ML-r2SCAN shifted to the HSE06 gap predicts that In3 Na4 O8 Sc1 (space group R-3m) has a refractive index at 589 nm for light polarized along c of 1.82.
ML-r2SCAN+rVV10 shifted to the HSE06 gap predicts that Al2CdTe2 (space group R-3m) has a refractive index at 589 nm for light polarized along c of 3.58.
ML-r2SCAN+rVV10 shifted to the HSE06 gap gives Cl1 Na1 S1 Sr1 (space group R-3m) a refractive index at 589 nm for light polarized along c of 1.87.
ML-r2SCAN shifted to the HSE06 gap gives Ba3 O7 Sn2 (space group I4/mmm) a refractive index at 589 nm for light polarized along c of 2.01.
ML-r2SCAN shifted to the HSE06 gap predicts that BaZn2NiIrF12 (space group Fdd2) has a refractive index at 589 nm for light polarized along c of 1.62.
ML-r2SCAN shifted to the HSE06 gap gives Ir1 Sn1 Te1 (space group Pca21) a refractive index at 589 nm for light polarized along c of 4.70.
ML-r2SCAN shifted to the HSE06 gap predicts that Bi1 O3 Y1 (space group R3m) has a refractive index at 589 nm for light polarized along c of 2.10.
ML-r2SCAN+U+rVV10 shifted to the HSE06 gap gives Ge1 O2 Sr1 (space group P21) a refractive index at 589 nm for light polarized along c of 2.10.
ML-r2SCAN shifted to the HSE06 gap predicts that Cs2Rb2Np2In2RuO13 (space group C2) has a refractive index at 589 nm for light polarized along c of 2.11.
ML-r2SCAN shifted to the HSE06 gap gives ordered Zr0.5Ti0.5CuH6 (space group C2/c) a refractive index at 589 nm for light polarized along c of 3.13.
ML-r2SCAN shifted to the HSE06 gap predicts that F24 K4 Ni3 Zn1 (space group P42/mcm) has a refractive index at 589 nm for light polarized along c of 1.84.
ML-r2SCAN shifted to the HSE06 gap gives Mg1 O12 Pa1 Te3 Y1 (space group Cm) a refractive index at 589 nm for light polarized along c of 2.08.
ML-r2SCAN shifted to the HSE06 gap predicts that Al1 B4 O14 Sn3 Ta1 (space group P-31c) has a refractive index at 589 nm for light polarized along c of 1.97.
ML-r2SCAN+U shifted to the HSE06 gap predicts that Fe5 Mg1 Mn2 O17 Rh3 (space group Amm2) has a refractive index at 589 nm for light polarized along c of 2.85.
ML-r2SCAN shifted to the HSE06 gap gives MgB9O (space group R-3m) a refractive index at 589 nm for light polarized along c of 2.67.
ML-r2SCAN+rVV10 shifted to the HSE06 gap gives Al2 Ge1 Te2 Tl1 (space group P-62m) a refractive index at 589 nm for light polarized along c of 3.89.
ML-r2SCAN+rVV10 shifted to the HSE06 gap predicts that NaSnCl3 (space group R3c) has a refractive index at 589 nm for light polarized along c of 1.94.
ML-r2SCAN+U shifted to the HSE06 gap gives Cr1 Mn2 Nb1 O6 (space group R3) a refractive index at 589 nm for light polarized along c of 2.34.
ML-r2SCAN shifted to the HSE06 gap predicts that Cu1 O1 S1 Sb1 (space group Pmc21) has a refractive index at 589 nm for light polarized along c of 3.23.
ML-r2SCAN shifted to the HSE06 gap predicts that ScCrO3 (space group Cmcm) has a refractive index at 589 nm for light polarized along c of 2.23.
ML-r2SCAN+rVV10 shifted to the HSE06 gap gives RbNaAg2Se2 (space group P-3m1) a refractive index at 589 nm for light polarized along c of 2.32.
ML-r2SCAN shifted to the HSE06 gap gives ordered Al2SiSe0.75S0.25 (space group Cmce) a refractive index at 589 nm for light polarized along c of 3.19.
ML-r2SCAN shifted to the HSE06 gap predicts that Ag1 As2 Na5 (space group P-1) has a refractive index at 589 nm for light polarized along c of 3.81.
ML-r2SCAN+U shifted to the HSE06 gap gives Ba3 Mn1 O9 Sn2 (space group P-3m1) a refractive index at 589 nm for light polarized along c of 2.37.
ML-r2SCAN+rVV10 shifted to the HSE06 gap predicts that C2H8CdTe2N4S2 (space group Pmn21) has a refractive index at 589 nm for light polarized along c of 2.26.
ML-r2SCAN+U shifted to the HSE06 gap gives Zr3VF15 (space group R-3c) a refractive index at 589 nm for light polarized along c of 1.55.
ML-r2SCAN+U shifted to the HSE06 gap gives Fe2Se3O8 (space group Cmc21) a refractive index at 589 nm for light polarized along c of 2.05.
ML-r2SCAN+rVV10 shifted to the HSE06 gap predicts that C10H6N4O5Zn (space group P4212) has a refractive index at 589 nm for light polarized along c of 1.80.
ML-r2SCAN shifted to the HSE06 gap gives O2 Pr1 Rb1 (space group R-3m) a refractive index at 589 nm for light polarized along c of 1.85.
ML-r2SCAN+rVV10 shifted to the HSE06 gap gives In1 Se1 Te1 (space group P21/c) a refractive index at 589 nm for light polarized along c of 4.20.
ML-r2SCAN shifted to the HSE06 gap gives O3 Te1 (space group Pna21) a refractive index at 589 nm for light polarized along c of 2.07.
ML-r2SCAN+rVV10 shifted to the HSE06 gap predicts that I6 In3 K1 Na2 (space group C2/m) has a refractive index at 589 nm for light polarized along c of 2.35.